Calculated results with some random noise added

Crystal, Space group, System, Method, Remark, Result
silicon, -, single Au atom replacing Si paired with the H_i defect at nearest-neighbour distance, approximate HSE06, -, binding energy when E_F lies at the valence band's top 0.52 eV
periclase (MgO), -, vacancy on the Mg sublattice as a nearest neighbour of Na substituting for Mg, approximate HSE06, -, energy released by the reaction Na_Mg(-1) + v_Mg(+1) → Na_Mg–v_Mg(0) 0.92 eV
α-quartz SiO2, -, N_O-P_Si pair, approximate HSE06, -, binding energy in the neutral charge state 4.6 eV
monoclinic HfO2, -, nearest-neighbor pair of substitutional scandium on the hafnium sublattice and indium substituting for hafnium, approximate HSE06, -, fixed-charge binding energy for In_Hf(-1) + Sc_Hf(-1) → In_Hf–Sc_Hf(-2) 0.14 eV
HfZrO4, Pc, "Ga on the Hf sublattice paired with La occupying one Hf site at nearest-neighbour distance, an ordered alloy", approximate HSE06, the host may rearrange around Ga_Hf–La_Hf(+1); a lower state of Ga_Hf–La_Hf(+1) may be missing; the host may rearrange around La_Hf(+1), binding energy (positive if they attract) (Ga_Hf(0) + La_Hf(+1) → Ga_Hf–La_Hf(+1)) 1.66 eV
bixbyite In2O3, -, nearest-neighbour configuration of one F atom in place of a host O atom and the Si-on-In substitution, approximate HSE06, -, equilibrium binding energy at mid-gap 0.32 eV
wurtzite GaN, -, nearest-neighbor pair of Mn substituting for Ga and substitutional In on the Ga sublattice, approximate HSE06, -, binding energy with pair and constituents neutral 0.17 eV
cubic BN, -, S_N substitutional defect with substitutional O on the N site as its nearest neighbour, approximate HSE06, -, binding energy (attraction positive) for O_N(+1) + S_N(+1) → O_N–S_N(+2) -0.59 eV